Output of a DFT surrogate (not calculations).

With ML-r2SCAN+rVV10, we obtain for KYGa6Si6Ge3Te11 [P-3m1] (evaluated at temperature T = 300 K) a lattice thermal conductivity without isotope scattering of 4.7 W m⁻¹ K⁻¹.
Calculations on magnesium iodide [R-3m] (evaluated at temperature T = 300 K) with ML-r2SCAN+U+rVV10 yield a lattice thermal conductivity without isotope scattering of 2.73 W m⁻¹ K⁻¹.
Calculations on Ca2Cu(AsO4)2 [I4/mcm] (evaluated at temperature T = 300 K) with ML-r²SCAN yield a lattice thermal conductivity without isotope scattering of 3.02 W m⁻¹ K⁻¹.
Calculations on calcium chromite spinel (evaluated at temperature T = 300 K) with ML-r2SCAN+rVV10 yield a lattice thermal conductivity without isotope scattering of 18.2 W m⁻¹ K⁻¹.
Calculations on Sn15As8P12 [Cmmm] (evaluated at temperature T = 300 K) with ML-r2SCAN+rVV10 yield a lattice thermal conductivity without isotope scattering of 13.4 W m⁻¹ K⁻¹.
Calculations on NiSn2O5 (nickel tin oxide) [Cmcm] (evaluated at temperature T = 300 K) with ML-r2SCAN+U yield a lattice thermal conductivity without isotope scattering of 10.8 W m⁻¹ K⁻¹.
With ML-r2SCAN+rVV10, we obtain for RbMgAuTe2 [Cmme] a lattice contribution to the thermal conductivity at 300 K (directional average, single isotope per element, r2SCAN + BTE) of 0.47 W m⁻¹ K⁻¹.
Calculations on Be3In2Se6 [R-3m] (temperature: 300) with ML-r2SCAN+rVV10 yield a lattice contribution to the thermal conductivity at 300 K (directional average, single isotope per element, r2SCAN + BTE) of 4.9 W m⁻¹ K⁻¹.
Calculations on Mg2SiSe2S2 [P21/m] (evaluated at temperature T = 300 K) with ML-r2SCAN+rVV10 yield a lattice thermal conductivity without isotope scattering of 3.14 W m⁻¹ K⁻¹.
Calculations on KBeP (potassium beryllium phosphide) [P63/mmc] (evaluated at temperature T = 300 K) with ML-r²SCAN yield a lattice thermal conductivity without isotope scattering of 15.0 W m⁻¹ K⁻¹.
Calculations on MnZn4CoCu2Te8 [Ccce] with ML-r2SCAN+rVV10 yield a lattice contribution to the thermal conductivity at 300 K (directional average, single isotope per element, r2SCAN + BTE) of 6.0 W m⁻¹ K⁻¹.
Calculations on VFeSbNO8 [P2/c] (evaluated at temperature T = 300 K) with ML-r2SCAN+U yield a lattice thermal conductivity without isotope scattering of 3.3 W m⁻¹ K⁻¹.
With ML-r2SCAN+rVV10, we obtain for CdZn4Se5 (cadmium zinc selenide) [P3m1] a lattice contribution to the thermal conductivity at 300 K (directional average, single isotope per element, r2SCAN + BTE) of 6.7 W m⁻¹ K⁻¹.
With ML-r²SCAN, we obtain for Li2MgZrO4 [P21/c] (at 300 K) a lattice thermal conductivity without isotope scattering of 4.0 W m⁻¹ K⁻¹.
Calculations on Sr2MgAsP [Cmc21] (evaluated at temperature T = 300 K) with ML-r²SCAN yield a lattice thermal conductivity without isotope scattering of 3.00 W m⁻¹ K⁻¹.
With ML-r2SCAN+rVV10, we obtain for digallium tritelluride [Imm2] a lattice contribution to the thermal conductivity at 300 K (directional average, single isotope per element, r2SCAN + BTE) of 4.1 W m⁻¹ K⁻¹.
With ML-r2SCAN+rVV10, we obtain for Ba3SnGe3Se [Fmm2] (at 300 K) a lattice thermal conductivity without isotope scattering of 0.77 W m⁻¹ K⁻¹.
Calculations on Lu6TeSe2S6 [Immm] with ML-r2SCAN+rVV10 yield a lattice contribution to the thermal conductivity at 300 K (directional average, single isotope per element, r2SCAN + BTE) of 4.8 W m⁻¹ K⁻¹.
Calculations on TlCuZn10S12 (thallium copper zinc sulfide) [Cm] (evaluated at temperature T = 300 K) with ML-r²SCAN yield a lattice thermal conductivity without isotope scattering of 8.0 W m⁻¹ K⁻¹.
Calculations on copper(II) selenite [C2/m] (evaluated at temperature T = 300 K) with ML-r2SCAN+U yield a lattice thermal conductivity without isotope scattering of 3.9 W m⁻¹ K⁻¹.
Calculations on PdGa2Te4 [I4/m] (at 300 K) with ML-r²SCAN yield a lattice thermal conductivity without isotope scattering of 5.2 W m⁻¹ K⁻¹.
With ML-r²SCAN, we obtain for NdSc3O6 [P-1] (temperature: 300) a lattice contribution to the thermal conductivity at 300 K (directional average, single isotope per element, r2SCAN + BTE) of 4.5 W m⁻¹ K⁻¹.
Calculations on Ba3Sr3Sb2N6O2 [Pm] (evaluated at temperature T = 300 K) with ML-r2SCAN+rVV10 yield a lattice thermal conductivity without isotope scattering of 1.48 W m⁻¹ K⁻¹.
With ML-r²SCAN, we obtain for NaTbF4 (sodium terbium fluoride) [P3] (temperature: 300) a lattice contribution to the thermal conductivity at 300 K (directional average, single isotope per element, r2SCAN + BTE) of 2.24 W m⁻¹ K⁻¹.